Estimates, from a fitted model

Columns: ML-estimated direct gap [eV]; ML-estimated thermal conductivity [W m⁻¹ K⁻¹]; ML-estimated band gap [electron volts]; ML-estimated Young's modulus [GPa]
Al6Ge2Rb4S15 4.02, 1.11, 3.6, 35.8